Estimates only: a machine-learned model predicted what each named method would give, and no value below is a calculation or measurement. Some random noise has been added.

The value we adopt for the ML-estimated DFT (r2SCAN) relaxed film-substrate work of separation of aluminum(001) on β-gallia-structured gallium oxide (010) with fluorine at a dose of 1.0e15 cm^-2 between them (remark: not checked against measurements) is 1.59 J m⁻².
In the ML-estimated DFT (r2SCAN) description of the tungsten(110)/strontium molybdate(IV) (110) stack with 0.42 ML of carbon between the layers (remark: not checked against measurements), the relaxed film-substrate work of separation is 2.2 J m⁻².
Going by ML-estimated r²SCAN+rVV10, the film-substrate work of separation (including relaxation, with the impurity remaining on the surface where it is more stable) for the platinum(111)/baddeleyite-structured zirconia(001) junction incorporating aluminum at a coverage of 0.47 ML (remark: this method failed a lab check: a work of adhesion's change between two substrates) should be 2.2 J m⁻².
For the separation energy per unit area (after relaxation, impurity kept on the side that minimizes the energy) for the CuZn(110)/dinickel boride (101) interface after the addition of chlorine at 12.6 atoms per nm² (remark: this method has passed no lab check, and failed one on pairs that react), the ML-estimated r²SCAN+rVV10 value is about 1.7 J m⁻².
For an interface holding 9.0e14 sulfur atoms per square centimetre between silver(001) and Ta-terminated ditantalum boride (001) (remark: not checked against measurements), the separation energy per unit area (after relaxation, impurity kept on the side that minimizes the energy) at the ML-estimated DFT (r2SCAN) level of theory is 0.6 J m⁻².
According to ML-estimated r²SCAN+rVV10, the relaxed work of separation for yttrium tantalate (010) covered first with sulfur at 1.9 atoms per nm² and then with tantalum(110) (remark: this method failed a lab check: a work of adhesion's change between two substrates) equals about 1.5 J m⁻².
System: the nickel monoaluminide (110)-on-nickel disilicide (110) interface carrying chlorine at an areal density of 6.8 nm^-2 (remark: not checked against measurements); functional: ML-estimated DFT (r2SCAN); interfacial work of separation (both surfaces relaxed, impurity retained by the one that binds it more strongly): 0.1 J m⁻².
In this work, the relaxed work of separation for lead(001) bonded to rock salt-structured tantalum nitride (110) with 1.3e15 fluorine atoms per square centimetre in between (remark: not checked against measurements) at the ML-estimated DFT (r2SCAN) level is 0.1 J m⁻².
Applied to antimony(0001) bonded to Si-terminated pentatungsten trisilicide (110) with fluorine impurities at 8.2e14 cm⁻² in between (remark: this method has passed no lab check, and failed one on pairs that react), ML-estimated r²SCAN+rVV10 gives the relaxed interfacial work of separation as 0.7 J m⁻².
In ML-estimated DFT (r2SCAN), the work of separation (relaxed, with the impurity staying on whichever surface gives the lower energy) associated with iridium(111) deposited over silicon at a coverage of 0.62 ML on baddeleyite-structured zirconia(001) (remark: not checked against measurements) is about 1.47 J m⁻².
The ML-estimated DFT (r2SCAN) data give the separation energy per unit area (after relaxation, impurity kept on the side that minimizes the energy) for silver(111) in contact with rock salt-structured tantalum nitride (001) across an interface containing 11.3 atoms of sulfur per square nanometre (remark: not checked against measurements) as 0.8 J m⁻².
For reference, the ML-estimated r²SCAN+rVV10 work of separation for the tungsten(110)/lanthanum scandate (100) junction incorporating an amount of carbon equivalent to 0.92 ML (remark: this method failed a lab check: a work of adhesion's change between two substrates) is 1.1 J m⁻².
As for gold(111) on tantalum disilicide (11-21) with nitrogen at a coverage of 1 ML where the two meet (remark: not checked against measurements), the relaxed work of separation (cost per unit area of detaching the film, with the impurity on the more favourable face) with ML-estimated DFT (r2SCAN) comes out at 0.3 J m⁻².
Note that the ML-estimated DFT (r2SCAN) work of separation for the tungsten(110)/niobium monoxide (110) stack with chlorine at 0.86 monolayer coverage between the layers (remark: not checked against measurements) is 1.47 J m⁻².
The ML-estimated DFT (r2SCAN) result for the relaxed work of separation of tungsten(110)/WC-terminated ditungsten carbide (110) with an amount of titanium equivalent to 0.95 ML between film and substrate (remark: not checked against measurements) is 4.39 J m⁻².
